compound  symmetry  system  functional  remark  result
bilayer Pt2TlSe3  -  -  ML-r2SCAN+rVV10  this method failed a lab check  separation work 0.478 J/m^2
largely disordered NiZr on amorphous SiO2  -  -  ML-r2SCAN  a learned potential made the glass  unrelaxed W_sep 2.96 J/m^2
SiN2  Pa-3  at 300 K  ML-r2SCAN  -  lattice contribution to thermal conductivity in the isotopically pure limit 223 W m⁻¹ K⁻¹
amorphous As11Ga14Te75  -  -  an ML model of a learned potential  -  mass per unit volume 5.48 g/cm^3
Sc3Cu10Si2PtRh2  Cm  -  ML-r2SCAN  -  estimated bandgap energy 0.00 eV
amorphous Te0.8As0.2  -  -  ML-HSE06  a learned potential made the glass  estimated Eg (without band tails) 1.18 eV
glassy Si14.7Mg13.9B11.2O60.2  -  -  ML-r2SCAN with HSE06's shift  a learned potential made the glass; this method failed a lab check  estimated Tauc bandgap Eg 6.47 eV
(NH4)4HgCl6  P6_3/m  -  ML-r2SCAN+rVV10  -  conduction-band effective mass 0.61 m_e
GdMg3Pd2  P-62m  (10-12) surface  ML-r2SCAN  -  surface energy σ 1.06 J/m^2
Th3GeN2  P63/mmc  (0001) surface  ML-PBEsol  -  surface energy σ 1.42 J/m^2
Ca5Ti2N6  C2/m  -  ML-r2SCAN  -  ΔHf -1.39 eV/atom
MgAlGaRu2  P-3  (0001) surface  ML-r2SCAN  -  E_vac − EF 3.89 eV
Ag2HgRuF8  P2/m  -  ML-r2SCAN  -  estimated bandgap energy 0.70 eV
YAuSi  P4/nmm  -  ML-r2SCAN  -  compression modulus 107 GPa
amorphous Si0.66Y0.28Zr0.06OxNy (N/(N+O) = 0.15)  -  -  ML-r2SCAN+rVV10  a learned potential made the glass  density (d) 3.52 g/cm^3
NaLiSn2Br6  R3  -  ML-r2SCAN+rVV10  -  effective mass of a hole (m*h) 1.28 m_e
Cr(110) coating on MgAl2O4(001) (spinel type)  -  -  ML-r2SCAN+rVV10 with HSE06 band edges  -  Ec − EF at the interface 2.68 eV
monolayer GeS on NiSi2(111)  -  -  ML-r2SCAN+rVV10  -  unrelaxed work of adhesion 1.08 J/m^2
amorphous Nb0.6Bi0.22Ge0.18O2.19  -  -  ML-r2SCAN with HSE06's shift  a learned potential made the glass; this method failed a lab check  estimated Tauc bandgap Eg 4.06 eV
MgSc2SnO6  R3  O on the Mg site, in the growth that favours it most  ML-r2SCAN with HSE06 band edges  further charges may be stable  formation energy for EF in the middle of the band gap 3.72 eV
SiAgHgTeCl5  P1  -  ML-r2SCAN and r2SCAN+rVV10  -  ε_inf 3.95
Na(110) on top of AgFeO2(10-10) [P6_3/mmc]  -  -  ML-r2SCAN+rVV10  this method failed a lab check  interface separation energy 1.37 J/m^2
Sr2ZnInN  P2_1/m  -  ML-r2SCAN, from the Fermi surface  -  mean intraband plasma frequency 3.00 eV
Ca3Ni2Zn2Sb4  P-3m1  -  ML-r2SCAN  -  ΔHf -0.68 eV/atom